Surrogate-model predictions

Formula; Method; Remark; Work of separation [J/m2]
Pm-3m Cu3Au(100) on R-3m Bi2GeTe4(0001); ML-estimated r2SCAN+rVV10; this method failed a lab check: work of separation; 1.22
ZrSi₂(010)/TcP₃(100) interface; ML-estimated r2SCAN+rVV10; this method failed a lab check: work of separation; 2.88
TiN(100)/CoSi(110) interface; ML-estimated r2SCAN+rVV10; -; 1.72
MoC(101̄0)/BaMoO₃(100) interface; ML-estimated r2SCAN+rVV10; -; 3.25